compound; symmetry; theory; bulk elastic modulus [GPa]
PCoTe4; C2/m; ML-r2SCAN+rVV10; 41
BiZrNbO6; P-1; ML-r²SCAN; 125
C10H8Co2Se; P-1; ML-r2SCAN+rVV10; 17
Nb4Si; P4bm; ML-r²SCAN; 183
Ni4Co2In3Lu6; Immm; ML-r²SCAN; 91
CaMg8Zr3In2Si12Ir4; P4mm; ML-r²SCAN; 103
La2Si6Ag6Pt5; Imm2; ML-r²SCAN; 133
Ba5Cu2(GeO3)(SO4)3(OH)6; Pmn21; ML-r²SCAN; 54
GaNi7; Fm-3m; ML-r²SCAN; 209
RhAgCa4Se2; C2; ML-r2SCAN+rVV10; 46
RuHoSi; Pnma; ML-r²SCAN; 142
Co4YbO8; C2/m; ML-r2SCAN+U; 138
Cu2SiSe2S; Imm2; ML-r2SCAN+rVV10; 82
Mg4ThN4; I4/m; ML-r²SCAN; 125
Pd3Sn2S2; I213; ML-r2SCAN+rVV10; 83
ordered Na0.5Li1.5CuSn; I-42d; ML-r²SCAN; 52